ML-r2SCAN gives Mg6NiPt5 (R3) a crystal binding energy relative to isolated atoms of 4.33 eV per atom.

ML-r2SCAN predicts that SrTaAu2As3 (P-4m2) has an electronic DOS g(EF) of 0.246 per eV per atom.